Estimates from a network trained on simulations for real and hypothetical materials (not calculations)

At the ML-HSE06 hybrid DFT level, an Ir_Ta center in trirutile-type magnesium tantalate (remark: further charges may be stable) shows a (+/0) charge transition level above the VBM of 0.66 eV.
At the ML-r²SCAN with HSE06 band edges level, a V_Te center in Sr₃C₄Te (Immm) (remark: further charges may be stable) shows a (+/0) charge transition level above the VBM of 1.79 eV.
According to ML-r²SCAN+rVV10 with HSE06 band edges, a Br_S center in boron disulfide (P2₁/c) (remark: further charges may be stable) has a (+/0) charge transition level above the VBM of 1.07 eV.
At the ML-HSE06 hybrid DFT level, a Ca_Cd center in BeCdSe₂ (Pna2₁) (remark: further charges may be stable) shows a (+/0) charge transition level above the VBM of 0.01 eV.
At the ML-r²SCAN with HSE06 band edges level, a Nb_Ti center in TiAl₄O₈ (C2/m) (remark: further charges may be stable) shows a (+/0) charge transition level above the VBM of 3.28 eV.
At the ML-r²SCAN with HSE06 band edges level, a V_Ge center in ordered MgGe₀.₅Si₀.₅P₂ (C2/c) (remark: further charges may be stable) shows a (+/0) charge transition level above the VBM of 0.81 eV.
At the ML-r²SCAN with HSE06 band edges level, a W_Cu center in HgCu₂GeS₄ (Pmn2₁) (remark: further charges may be stable) shows a (+/0) charge transition level above the VBM of 1.03 eV.
At the ML-r²SCAN with HSE06 band edges level, a Se_N center in magnesium cyanamide (P6₃/mmc) (remark: further charges may be stable) shows a (+/0) charge transition level above the VBM of 2.74 eV.
According to ML-HSE06 hybrid DFT, H vacancy in LiBH4 (P42/nmc) (remark: further charges may be stable) has a (+/0) charge transition level above the VBM of 4.11 eV.
According to ML-r²SCAN with HSE06 band edges, an Ag_P center in AgP₃O₈ (Ibam) (remark: further charges may be stable) has a (+/0) charge transition level above the VBM of 0.76 eV.
At the ML-r²SCAN with HSE06 band edges level, Pt vacancy in PtGeTe (Pbca) (remark: further charges may be stable) shows a (+/0) charge transition level above the VBM of 0.21 eV.
According to ML-r²SCAN with HSE06 band edges, a Fe_P center in ordered ZnGeAs₁.₅P₀.₅ (C2) (remark: further charges may be stable) has a (+/0) charge transition level above the VBM of 0.07 eV.
At the ML-HSE06 hybrid DFT level, a Se_Si center in In₂SiSe (I-42d) (remark: further charges may be stable) shows a (+/0) charge transition level above the VBM of 1.04 eV.
According to ML-r²SCAN with HSE06 band edges, a N_S center in scandium(III) sulfide (P-1) (remark: further charges may be stable) has a (+/0) charge transition level above the VBM of 0.16 eV.
At the ML-r²SCAN+rVV10 with HSE06 band edges level, an In_Pt center in In₂PtSe₅ (P-1) (remark: further charges may be stable) shows a (+/0) charge transition level above the VBM of 0.32 eV.
According to ML-r²SCAN with HSE06 band edges, a Ptᵢ center in PtCs₂Se₂ (Cmc2₁) (remark: further charges may be stable) has a (+/0) charge transition level above the VBM of 0.48 eV.